Estimated by a model fitted to DFT

trigonal PtSe₂(0001) on a cubic GaN(111)A substrate by ML-r2SCAN+rVV10 (remark: this method failed a lab check: work of separation) => work of separation per unit area 1.34 J/m²
tetragonal TaMoN(001) on a cubic CdSe(100) substrate by ML-r2SCAN+rVV10 (remark: this method failed a lab check: work of separation) => work of separation per unit area 1.01 J/m²
cubic Fe(110) on an orthorhombic BaBr₂(001) substrate by ML-r2SCAN+rVV10 (remark: this method failed a lab check: work of separation) => work of separation per unit area 0.66 J/m²
orthorhombic ZrSi₂(010) on a cubic MgPd(110) substrate by ML-r2SCAN+rVV10 => work of separation per unit area 2.97 J/m²
cubic LaMg₂(111) on a rhombohedral HgIn(101̄4) substrate by ML-r2SCAN+rVV10 => work of separation per unit area 2.24 J/m²
rhombohedral PdCoO₂(011̄5) on a cubic Mg₂Sn(111) substrate by ML-r2SCAN+rVV10 (remark: this method failed a lab check: work of separation) => work of separation per unit area 2.6 J/m²
Pm-3m ScPt(111) on Cmcm LaRh(010) by ML-r2SCAN+rVV10 => work of separation per unit area 2.26 J/m²
interface between Cu(111) and SrSnO₃(001) by ML-r2SCAN+rVV10 (remark: this method failed a lab check: a work of adhesion's change between two substrates) => interface separation energy 1.59 J/m²
cubic YMg(100) on a cubic VN(100) substrate by ML-r2SCAN+rVV10 => work of separation per unit area 2.23 J/m²
Pnma ThS2(100) on Fm-3m PbS(100) by ML-r2SCAN+rVV10 => work of separation per unit area 0.3 J/m²
Fm-3m Fe3Si(111) on I41/amd ZrSiO4(100) by ML-r2SCAN+rVV10 (remark: this method failed a lab check: work of separation) => work of separation per unit area 1.46 J/m²
cubic Cu(100) on an orthorhombic ZrSi₂(001) substrate by ML-r2SCAN+rVV10 => work of separation per unit area 2.9 J/m²
cubic HfRu(110) on a tetragonal Hf₅Te₄(110) substrate by ML-r2SCAN+rVV10 => work of separation per unit area 2.05 J/m²
cubic ThTe(111) on a tetragonal Zr₂Ni(110) substrate by ML-r2SCAN+rVV10 => work of separation per unit area 3.19 J/m²
P4/mmm BaNb4O6(001) on Cmcm CaAg(001) by ML-r2SCAN+rVV10 => work of separation per unit area 1.59 J/m²
cubic ZrRu(110) on a cubic Ca₃PN(100) substrate by ML-r2SCAN+rVV10 (remark: this method failed a lab check: work of separation) => work of separation per unit area 2.13 J/m²